Properties predicted by machine learning for possibly hypothetical materials:

[ML-HSE06+SOC] interface of GaAs1−xPx (x = 0.0625) with In0.25Al0.75As0.875Sb0.125 grown on GaP0.6875Sb0.3125(001) (remark: this method failed a lab check): VBM of GaAs0.9375P0.0625 relative to In0.25Al0.75As0.875Sb0.125 = 0.03 eV
[ML-HSE06+SOC] interface of AlxGa1−xAs (x = 0.125) with In0.0625Ga0.9375P0.6875Sb0.3125 grown on GaAs(001) (remark: this method failed a lab check): VBM of Al0.125Ga0.875As relative to In0.0625Ga0.9375P0.6875Sb0.3125 = -0.27 eV
[ML-HSE06+SOC] interface of InAs1−xPx (x = 0.9375) with MgS1−xTex (x = 0.4375) grown on InP(001) (remark: this method failed a lab check): VBM of InAs0.0625P0.9375 relative to MgS0.5625Te0.4375 = 0.41 eV
[ML-HSE06+SOC] interface of In0.75Al0.1875Ga0.0625As with In0.8125Ga0.1875As0.875Sb0.125 grown on GaSb(001) (remark: this method failed a lab check): VBM of In0.75Al0.1875Ga0.0625As relative to In0.8125Ga0.1875As0.875Sb0.125 = -0.16 eV
[ML-HSE06+SOC] interface of In0.8125Ga0.1875As0.5P0.5 with In0.25Al0.75As0.4375Sb0.5625 grown on InAs(110) (remark: this method failed a lab check): VBM of In0.8125Ga0.1875As0.5P0.5 relative to In0.25Al0.75As0.4375Sb0.5625 = -0.20 eV
[ML-HSE06+SOC] AlAs/Zn0.5Mg0.5S0.25Te0.75 on GaAs0.875Sb0.125(001) (remark: this method failed a lab check): VBM of AlAs relative to Zn0.5Mg0.5S0.25Te0.75 = -0.24 eV
[ML-HSE06+SOC] interface of Si1−xGex (x = 0.15625) with Si1−xGex (x = 0.96875) grown on Si(001) (remark: this method failed a lab check): VBM of Si0.84375Ge0.15625 relative to Si0.03125Ge0.96875 = -0.85 eV
[ML-HSE06+SOC] interface of GaAs1−xSbx (x = 0.75) with Al0.5Ga0.5As0.375Sb0.625 grown on In0.5Ga0.5As(001) (remark: this method failed a lab check): VBM of GaAs0.25Sb0.75 relative to Al0.5Ga0.5As0.375Sb0.625 = 0.34 eV